| Compound | Space group | System | Theory | Remark | Result |
|---|---|---|---|---|---|
| TiIr/α-Ga2O3(0001) | - | - | ML-r2SCAN with HSE06 band edges | this method failed a lab check | electron barrier 0.29 eV |
| I4/mmm WSi2(110) on P-3m1 SiTe2(10-10), fit 4 | - | - | ML-r2SCAN+rVV10 | this method failed a lab check | work of separation 1.54 J/m² |
| Ga5Al2Sb(111) slab | Fmmm | - | ML-r2SCAN | - | work function 4.14 eV |
| AgAlS2 | I-42d | F substitutional on S, in the growth that favours it most | ML-r2SCAN with HSE06 band edges | further charges may be stable | formation energy with Fermi level in mid gap 1.65 eV |
| pyrochlore Gd2Mn2O7 | - | at 300 K | ML-r2SCAN+U | - | isotopically pure lattice thermal conductivity 5.4 W/(m K) |
| Zr3O(11-23) [R-3c]/InTaO4(010) [P2/c] | - | - | ML-r2SCAN+rVV10 with HSE06 band edges | this method failed a lab check | electron barrier 1.04 eV |
| β-Al0.75In0.5Ga0.75O3/β-Al1.25In0.25Ga0.5O3 interface, pseudomorphic on β-Al0.5Ga1.5O3(001) | - | - | an ML model of a dielectric-dependent hybrid + spin-orbit coupling | this method failed a lab check | hole barrier from the first layer into the second 0.38 eV |
| YMg4Cu | Pmma | - | ML-r2SCAN | - | bulk modulus 48.3 GPa |
| Mg6MnS8(10-1) slab | P-1 | from the bulk band edges | ML-HSE06 | - | ionization potential 6.06 eV |
| Ru2HfSn | Fm-3m | Ru interstitial migration, path: the easiest | ML-r2SCAN on a learned potential's paths | - | migration barrier 0.63 eV |
| Sc2Pt/ZnTe(110) | - | - | ML-r2SCAN | - | interface energy -0.14 J/m² |
| K2ZnCoF6 | P4/mmm | - | ML-r2SCAN+U | - | hole mass 14.8 m_e |
| Al2V3Si2NiO14(10-2) slab | P21 | - | ML-r2SCAN+rVV10 | - | surface energy 1.33 J/m2 |
| SrMg3TiN4 | I41/a | Mn on Ti's site, in the growth that favours it most | ML-r2SCAN with HSE06 band edges | further charges may be stable | formation energy with Fermi level in mid gap 0.53 eV |
| P42/ncm AuBr(001) on P42/mnm SnO2(101) | - | - | ML-r2SCAN+rVV10 with HSE06 band edges | - | valence offset (film less substrate) 2.23 eV |
| monolayer GaTe on NbN(100) | - | - | ML-r2SCAN+rVV10 with HSE06 band edges | this method failed a lab check | electron barrier 0.28 eV |
| LiH | Fm-3m | (110) surface | ML-r2SCAN+rVV10 | - | ionization potential 5.14 eV |
| amorphous potassium silicon aluminum oxide (K0.47Si0.38Al0.15O1.22) | - | - | ML-r2SCAN | a learned potential made the glass | static dielectric constant 6.50 |
| Co(10-10) [P63/mmc] on LaOS(201) [Cmce], lattice match 2 | - | - | ML-r2SCAN+rVV10 | this method failed a lab check | work of separation 1.74 J/m² |
| AlP/Ga0.6875In0.3125P interface, pseudomorphic on GaP(001) | - | - | ML-HSE06 + spin-orbit coupling | this method failed a lab check | hole barrier from the first layer into the second -0.74 eV |
| ordered Hf0.5ZrTi0.5Si3Se(110) slab | Pmma | - | ML-RPBE | - | adsorption energy of CO by RPBE -1.17 eV |
| Sr7Ca4W3O20 | Fmm2 | - | ML-r2SCANh | - | static dielectric constant 23.9 |
| Sn3Ir2Te3 | R-3 | - | ML-r2SCAN | - | bulk modulus 93 GPa |
| CdSe0.625S0.375/AlSb0.8125As0.1875 interface, pseudomorphic on InP(001) | - | - | ML-HSE06 + spin-orbit coupling | this method failed a lab check | electron barrier from the first layer into the second 1.05 eV |